Surrogate-model predictions

| compound | theory | remark | work of separation [J/m²] |
|---|---|---|---|
| Fm-3m Ag(100) on Fd-3m MgRh2O4(100) | ML-predicted r2SCAN+rVV10 | this method failed a lab check: work of separation | 1.57 |
| cubic BaNbO3 (100)/tetragonal Zr3Te (110) stack | ML-predicted r2SCAN+rVV10 | - | 3.01 |
| C2/m NbSb2(20-1) on P63/mmc Hf(0001) | ML-predicted r2SCAN+rVV10 | - | 2.99 |
| hexagonal Ho (0001)/body-centered cubic Li (111) stack | ML-predicted r2SCAN+rVV10 | - | 1.55 |